# Machine-learning estimates (not first-principles results)

At the ML-r2SCAN+rVV10 level, NbW2Te4Se2 [R3m] shows a shear modulus of 28.5 GPa. At the ML-PBEsol level, La$_{2}$MgRh$_{2}$ [No. 71] shows an energy of formation of -0.57 eV/atom. According to ML-r2SCAN+rVV10, C$_{2}$H$_{4}$N$_{12}$ [No. 14] has a hole mass of 9.7 m_e. At the ML model of the study of a defect (r2SCAN+rVV10, against HSE06's band edges) level, Cu-site Co (Co$_{\mathrm{Cu}}$) in Cu$_{2}$Ga$_{2}$Te$_{3}$S [No. 5] (remark: further charges may be stable) shows a defect's formation energy in mid-gap, under the growth that favours it of 0.61 eV. According to ML-r2SCAN+rVV10, Pbcn FeAl3Si2(001) on Pa-3 RuTe2(110) (remark: this method failed a lab check) has a work of separation of 2.38 J/m². According to ML-r2SCAN, glassy Sn$_{0.56}$Zr$_{0.26}$Zn$_{0.14}$Ga$_{0.04}$O$_{1.84}$ (remark: a learned potential made the glass) has a static dielectric constant of 16.3. According to ML-r2SCAN+rVV10, SrIrSiBi [No. 129] has a plasma frequency of 5.00 eV. According to ML-r2SCAN with HSE06's shift, glassy Ti$_{0.48}$Ta$_{0.35}$P$_{0.17}$O$_{2.26}$ (remark: a learned potential made the glass; this method failed a lab check) has an estimated Tauc gap of 4.26 eV. According to ML-r2SCAN, the neutral Fe vacancy (V$_{\mathrm{Fe}}$) in FeN [No. 216] (Fe-rich) has a defect formation energy of 3.93 eV. At the ML-RPBE level, the (010) Fe$_{5}$InSb$_{4}$ surface [No. 47] shows an adsorption energy of O by RPBE of 0.22 eV. At the ML-HSE06 level, monoclinic AuSnGeTe3 [P21/m] shows an estimated band gap of 0.00 eV. At the ML-r2SCAN with HSE06 band edges level, YCu2 on In2AsP(110) (remark: this method failed a lab check) shows an electron barrier of -0.23 eV. According to an ML model of the study of adsorption in HSE06+D4 (starting from r2SCAN's structures), the (0001) Cu$_{3}$Pt$_{8}$Al$_{19}$ surface [No. 194] has an adsorption energy of CO by HSE06+D4 of -0.82 eV. At the ML-r2SCAN level, CaAgGa [No. 62] shows a bulk modulus of 58 GPa. At the ML-r2SCAN+U level, C$_{2}$H$_{6}$CoO$_{6}$ [No. 14] shows an estimated band gap of 3.77 eV. According to ML-r2SCAN, Ni$_{3}$Hf on amorphous Al$_{2}$O$_{3}$ (remark: a learned potential made the glass; this method failed a lab check) has an effective work function of 4.10 eV. At the ML-r2SCAN+rVV10 level, glassy Sr$_{0.51}$Ta$_{0.49}$O$_{1.74}$ (remark: a learned potential made the glass) shows a formation energy of -3.24 eV/atom. According to ML-HSE06, BaAcBS$_{4}$ [No. 14] has an estimated band gap of 3.39 eV. At the ML-HSEsol level, CdBe3Se4 [P-43m] shows an electronic permittivity of 5.76. According to ML-r2SCAN, Ba$_{4}$Zn$_{2}$Ga$_{3}$N$_{3}$ [No. 6] has an energy of formation of -0.56 eV/atom. At the ML-r2SCAN+rVV10 with HSE06 band edges level, rhombohedral NaHoS$_{2}$(10$\bar{1}$4) deposited on orthorhombic Ag$_{5}$SbS$_{4}$(010), lattice match 2 (remark: 4f levels left out) shows a valence offset (film less substrate) of -0.31 eV. According to ML-r2SCAN+D3, glassy As$_{0.46}$Te$_{0.54}$ (remark: a learned potential made the glass) has a formation energy of 0.12 eV/atom. At the ML-r2SCAN level, the neutral Si vacancy (V$_{\mathrm{Si}}$) in Hf$_{2}$SiC [No. 87] (Si-rich) shows a defect formation energy of 2.19 eV. At the ML-r2SCAN level, Bi$_{4}$Sb$_{12}$Te$_{20}$Se$_{3}$S [No. 26] shows a mean electron mass of 0.29 m_e.